| Compound | Symmetry | Case | Theory | Remark | Result |
|---|---|---|---|---|---|
| melt-quenched amorphous Se0.84Ga0.08Si0.08 | - | - | an ML model of a learned potential | - | density 3.95 g/cm³ |
| CaSn(GaO3)2 | R-3, rhombohedral | substitutional Fe impurity at the Ca site | ML-DD-RSH-CAM | further charges may be stable | transition level above valence band (0/-1) 6.36 eV |
| Tm3Co2Sb4P3Pd5 | I-4 | - | ML-r2SCAN+rVV10 | 4f levels left out | estimated band gap 0.00 eV |
| KSr2UI3 | P3_121, trigonal | - | an ML model of an optimally tuned hybrid with spin-orbit coupling | - | estimated band gap 1.04 eV |
| zirconia | P2_1/c, monoclinic | substitutional Y impurity at the Zr site | ML-PBE0 | further charges may be stable | transition level above valence band (0/-1) 0.87 eV |
| SrAl2ThO6 | R32 | - | ML-r2SCAN, quasi-harmonic to first order | - | mean linear thermal expansion at 300 K by r2SCAN 8.1 10⁻⁶/K |
| Hf6Ag15P13Pt5 | Fd-3m, cubic | - | ML-r2SCAN, quasi-harmonic to first order | - | mean linear thermal expansion at 300 K by r2SCAN 14.0 10⁻⁶/K |
| Zr4SiC3O16 | R-3, rhombohedral | - | ML-r2SCAN | - | bulk modulus 151 GPa |